Values estimated by a neural network for known or invented materials:

With ML-r²SCAN, we obtain for La<sub>11</sub>Ti<sub>2</sub>V<sub>11</sub>O<sub>48</sub> (space group No. 1) a predicted band gap of 3.45 eV.